| Formula | Space group | Case | Theory | Remark | Result |
|---|---|---|---|---|---|
| Lu2Co4GaGe3 | No. 115 | - | ML-DFT-r2SCAN | - | ω_p 2.61 eV |
| Hf0.9Er0.1O1.95 on top of Si | - | - | ML-r²SCAN with hybrid band edges | a learned potential made the glass; this method failed a lab check; 4f levels left out | barrier height for electrons going from Si to Hf0.9Er0.1O1.95 1.55 eV |
| caesium tetrachlorogallate | No. 62 | - | ML-r²SCAN+rVV10 | - | estimated energy gap 5.29 eV |
| magnesium silicon arsenide | No. 122 | Ni_Si defect, in the growth limit that most favours this defect | ML-r²SCAN with HSE06 band edges | further charges may be stable | formation energy ΔE_f with the Fermi level at the center of the bandgap 2.11 eV |